RhZrFe2 in #35 by ML-r²SCAN -> θ_Debye 374 K